- Rh₁₂ZnB₆ in Im-3, no. 204: ML-r²SCAN reflectance at 550 nm 57.2 %